Task: estimate the ML-r²SCAN+rVV10 result for the magnesium aluminum telluride MgAl$_{2}$Te$_{4}$ (space group No. 38).
Answer: average electron effective mass 0.31 m_0

Q: What does ML-r2SCAN meta-GGA give for CsGe$_{10}$As$_{3}$ (space group No. 38)?
A: The bulk modulus B$_{0}$ is 40.2 GPa.

Task: estimate the ML-r²SCAN+rVV10 result for monolayer arsenene on Ir(111).
Answer: ideal work of separation (unrelaxed) 1.99 J/m2

Task: estimate the ML-r2SCAN meta-GGA result for amorphous 59SiO$_{2}$–41HfO$_{2}$ (mol%) (remark: a learned potential made the glass).
Answer: ε$_{s}$ 7.7

Q: What does ML-r²SCAN+rVV10 give for TiZnGa$_{2}$ intermetallic (space group No. 123)?
A: The estimated bandgap energy is 0.00 eV.

Q: What does ML-r²SCAN+rVV10 with HSE06 band edges give for orthorhombic BiInO$_{3}$(100) grown on scheelite-type CaWO$_{4}$(001)?
A: The ΔE$_{v}$ (BiInO$_{3}$ relative to CaWO$_{4}$) is 1.38 eV.

Task: estimate the ML-r²SCAN+rVV10 result for the cubic MnS(100)/rhombohedral Al$_{2}$O$_{3}$(0001) interface (remark: this method failed a lab check).
Answer: interfacial work of separation 1.22 J/m2

Q: What does an ML model of a learned potential give for amorphous Si47Ta32Y14Sc7 oxynitride with 40% N?
A: The mass per unit volume is 5.18 g cm⁻³.

Q: What does ML-r²SCAN with HSE06 band edges give for ScAu in contact with SiGe(110) (remark: this method failed a lab check)?
A: The Schottky barrier height for electrons is 0.52 eV.

Q: What does ML-r²SCAN+rVV10 give for Ca$_{4}$Se$_{3}$O (space group No. 123) (remark: without LO-TO splitting)?
A: The highest optical phonon frequency at Γ is 385 cm-1.

Q: What does ML-r²SCAN+rVV10 give for the (010) surface of Zn3Ga4Bi2Te8Se (space group Pc)?
A: The γ$_{surf}$ is 0.42 J/m2.

Task: estimate the ML-r²SCAN+U result for the (001) facet of manganese titanium nitride Mn$_{2}$Ti$_{3}$N$_{5}$ (space group No. 123).
Answer: γ$_{surf}$ 1.19 J/m2